| crystal | space group | method | bulk modulus B0 [GPa] |
|---|---|---|---|
| Ca3La3Cu6Pd4 | #155 | ML-r2SCAN meta-GGA | 65 |
| Ga6SnIn5 | P2/m | ML-r2SCAN meta-GGA | 49.5 |
| InGe3 | R-3m | ML-r2SCAN meta-GGA | 57 |
| Ag2AlTe3 | #44 | ML-r2SCAN+rVV10 | 48.1 |
| Rb5DyO4 | #61 | ML-r2SCAN meta-GGA | 29.0 |
| ordered Na1.5Li0.5TiSe3 | #12 | ML-r2SCAN+rVV10 | 44.6 |
| Mg4Sn11Hg16 | #123 | ML-r2SCAN+rVV10 | 50.5 |
| La3Nd4Cd10S22 | P321 | ML-r2SCAN+rVV10 | 65 |
| Zr22Al11Zn6 | #167 | ML-r2SCAN meta-GGA | 108 |
| Li9Ho3Sb2P4 | #121 | ML-r2SCAN meta-GGA | 55 |
| DyHoZr2Ge6 | #65 | ML-r2SCAN meta-GGA | 99 |
| In8ThC2N4F6 | #8 | ML-r2SCAN meta-GGA | 74 |
| LaZnCoSi | #139 | ML-r2SCAN meta-GGA | 79 |
| Sc4AgAl12 | #229 | ML-r2SCAN meta-GGA | 91 |
| Sc4Al3Zn8In3Pd2 | Pmn21 | ML-r2SCAN meta-GGA | 93 |
| W5Al3 | P4/mmm | ML-r2SCAN meta-GGA | 223 |
| Gd2WO6 | #15 | ML-r2SCAN+rVV10 | 139 |
| Cs2Ce3SbF11 | Cm | ML-r2SCAN+U | 47.0 |
| MgBeO2 | P41212 | ML-r2SCAN meta-GGA | 152 |
| Rb2Na2Nd4Nb2O13 | #2 | ML-r2SCAN meta-GGA | 79 |
| Cs4Be4In3Si3As3 | #31 | ML-r2SCAN meta-GGA | 34.8 |
| Zn3Si2TeO10 | #14 | ML-r2SCAN meta-GGA | 120 |
| Zr3V2SiC | #227 | ML-DFT (PBEsol) | 164 |
| HgSeS | #136 | ML-r2SCAN+rVV10 | 32.1 |
| Sc2Ca3Al5 | Cmc21 | ML-r2SCAN meta-GGA | 50.3 |
| Ba3PtZn2 | #62 | ML-r2SCAN meta-GGA | 21.6 |
| C20H16N2O8 | #2 | ML-r2SCAN+rVV10 | 16.4 |
| Te4Mo4Pb2Se5 | Amm2 | ML-r2SCAN+rVV10 | 44.9 |
| La2CuAgBW | Cmcm | ML-DFT (PBEsol) | 81 |
| BaY3F11 | #51 | ML-r2SCAN meta-GGA | 94 |
| K5IO6 | #167 | ML-r2SCAN meta-GGA | 44.7 |
| SrNb2C3 | #12 | ML-DFT (PBEsol) | 187 |